Machine-learning estimates, not calculations

- V3B2(110) on top of Mo3Si(110): surrogate r2SCAN+rVV10 work of separation 5.41 J/m²
- Ni(001)/rhombohedral trifluoride-type AlF3(01−12) interface: surrogate r2SCAN+rVV10 (remark: this method failed a lab check: a work of adhesion's change between two substrates) work of separation 0.49 J/m²
- P4/nmm ZrSiS(001) on R-3m LiRhO2(10-14): surrogate r2SCAN+rVV10 (remark: this method failed a lab check: work of separation) work of separation 0.81 J/m²
- ZrRh3(110) on top of cubic LaAlO3(110): surrogate r2SCAN+rVV10 (remark: this method failed a lab check: work of separation) work of separation 2.2 J/m²
- I41md NbAs(101) on Pm-3m MgAg(111): surrogate r2SCAN+rVV10 work of separation 1.98 J/m²
- P-43m Cu3NbSe4(100) on R-3m NaInS2(10-14): surrogate r2SCAN+rVV10 work of separation 0.76 J/m²
- TbHg(110) on top of Ta(110): surrogate r2SCAN+rVV10 work of separation 3.03 J/m²
- monoclinic MoO2(010) on top of Bi4Se3(0001): surrogate r2SCAN+rVV10 work of separation 0.39 J/m²